Machine-learning estimates, not calculations

## diindium trioxide in Ia3̄, Ptᵢ migration, bixbyite, neutral
estimated DFT-HSE06 results
migration barrier: 1.44 eV

## aluminium nitride, complex of a C-for-Al substitution and a Ti-for-Al substitution (CAl–TiAl)
ML-predicted DFT-HSE06 results
pairing energy for (C(Al)-Ti(Al))′′′ formed from C(Al)′′ + Ti(Al)′ (energy cost of separating the pair): 1.37 eV

## beta-gallium sesquioxide, complex of a Ca-for-Ga substitution and an interstitial K atom (Ca(Ga)–Kᵢ)
ML-estimated DFT-HSE06 results
pairing energy for (Ca(Ga)-Kᵢ)× formed from Ca(Ga)′ + Kᵢ• (energy cost of separating the pair): 0.6 eV

## diamond cubic Si in Fd-3m, F on Si's site next to Ge on Si's site
ML-DFT-HSE06 results
pairing energy for (F(Si)-Ge(Si))•• formed from F(Si)•• + Ge(Si)× (energy cost of separating the pair): 0.36 eV

## 4H-SiC in P63mc, Pd on Si's site next to vanadium (V, which isn't a vacancy) on Si's site
ML-estimated DFT-HSE06 results
pairing energy for neutral defects (energy cost of separating the pair): 0.68 eV

## gallium mononitride, complex of a Fe-for-Ga substitution and an interstitial Ni atom (Fe(Ga)–Niᵢ)
ML-DFT-HSE06 results
remark: shallow levels aren't counted
transition level ε(2+/+) measured down from the CBM: 2.67 eV

## monoclinic hafnium(IV) oxide, complex of an interstitial Cu atom and an interstitial Cu atom (Cuᵢ–Cuᵢ)
ML-DFT-HSE06 results
pairing energy for neutral defects (energy cost of separating the pair): 1.31 eV

## alpha-quartz SiO2 in P3221, B on Si's site next to Ga on O's site
ML-predicted DFT-HSE06 results
pairing energy for (B(Si)-Ga(O))′ formed from B(Si)′ + Ga(O)× (energy cost of separating the pair): 1.18 eV

## sapphire (aluminum(III) oxide), complex of a Hf-for-Al substitution and an interstitial Cu atom (Hf(Al)–Cuᵢ)
ML-predicted DFT-HSE06 results
remark: shallow levels aren't counted
transition level ε(0/−) measured down from the CBM: 0.83 eV

## A-type lanthanum sesquioxide, complex of a C-for-La substitution and a Cd-for-La substitution (CLa–CdLa)
estimated DFT-HSE06 results
pairing energy for (C(La)-Cd(La))′′′′ formed from C(La)′′′ + Cd(La)′ (energy cost of separating the pair): 0.26 eV

## monoclinic zirconium(IV) oxide, complex of a Ta-for-Zr substitution and an interstitial Fe atom (Ta(Zr)–Feᵢ)
estimated DFT-HSE06 results
pairing energy for (Ta(Zr)-Feᵢ)′ formed from Ta(Zr)× + Feᵢ′ (energy cost of separating the pair): 0.43 eV

## β-trisilicon tetranitride, complex of a Hf-for-Si substitution and a Zr-for-Si substitution (HfSi–ZrSi)
ML-DFT-HSE06 results
pairing energy for Fermi energy at the conduction band edge (energy cost of separating the pair): -0.93 eV

## indium gallium zinc oxide in P2/m, complex of a B-for-In substitution and a Na-for-Zn substitution (BIn–NaZn), alloy with ordered site occupancy
ML-predicted DFT-HSE06 results
remark: shallow levels aren't counted
transition level ε(0/−) measured from the VBM: 0.88 eV

## gallium(III) antimonide, vacancy-assisted diffusion of substitutional Mo on Ga sites, -1 charge state
surrogate DFT-HSE06 results
migration barrier: 1.88 eV

## gallium monoarsenide, complex of an As vacancy defect and an interstitial Co atom (Vac(As)–Coᵢ)
estimated DFT-HSE06 results
pairing energy for (Vac(As)-Coᵢ)•• formed from Vac(As)• + Coᵢ• (energy cost of separating the pair): 0.36 eV

## hafnium zirconate in Pc, hafnium divacancy (VHf–VHf), alloy with ordered site occupancy
ML-DFT-HSE06 results
remark: shallow levels aren't counted
transition level ε(6−/8−) measured from the VBM: 2.57 eV